Estimates for ideal, clean interfaces

According to ML-estimated r2SCAN+rVV10, NiGe (011) (Pnma) on an YSi₂ (11-20) (P6/mmm) substrate has a work of separation of 1.7 J/m².

According to ML-estimated r2SCAN+rVV10, ScAs (100) (Fm-3m) on a Sr₂ZnN₂ (110) (I4/mmm) substrate (remark: this method failed a lab check: work of separation) has a work of separation of 1.1 J/m².